Output of a DFT surrogate.

Crystal; Symmetry; System; Functional; Remark; Result
a-Si₀.₆₉Y₀.₃₁O₀.₉₈₁N₀.₅₇₆; -; -; ML-r²SCAN; a learned potential made the glass; estimated E_g (with band tails) 3.56 eV
YbVIn₂SiO₉; I4₁/amd; at T = 300 K; ML-r²SCAN; -; isotopically pure κ_ph 3.5 W m⁻¹ K⁻¹
In₀.₇₅Al₀.₂₅As₀.₂₅P₀.₇₅/ZnₓMg₁₋ₓSe (x = 0.75) on a (001) ZnSe substrate; -; -; ML-HSE06 + spin-orbit coupling; this method failed a lab check; ΔE_v (first layer relative to the second layer) 0.78 eV
Ba2Mn2O5; P1; Mn on Ba's site; ML-r²SCAN with HSE06 band edges; further charges may be stable; (1+/0) CTL above the VBM 1.24 eV